Learned estimates of DFT results for known or invented materials (not first-principles results).

| compound | symmetry | system | functional | lattice contribution to thermal conductivity in the isotopically pure limit [W/(m K)] |
|---|---|---|---|---|
| MgBe3S4 | Pmn21 | at 300 K | ML-r²SCAN+rVV10 | 26 |